Machine-learning estimates, not calculations

Task: estimate the estimated r2SCAN result for F migration by the vacancy mechanism in AlAs [F-43m] (zinc-blende, on As's site, paired with a vacancy of As, charge +3).
Answer: activation energy for migration 2.43 eV

Q: What does surrogate r2SCAN give for S migration by the interstitial mechanism in GeO2 [P3121] (α-quartz, charge -2)?
A: The activation energy for migration is 0.46 eV.

Task: estimate the ML-predicted r2SCAN result for interstitial Zr atoms [+1] in SiO2 [P3221] (α-quartz).
Answer: migration barrier 0.69 eV

Q: What does estimated r2SCAN give for diffusing In interstitials carrying total charge +1 in BeO [P63mc] (wurtzite)?
A: The kinetic barrier to long-range diffusion is 0.94 eV.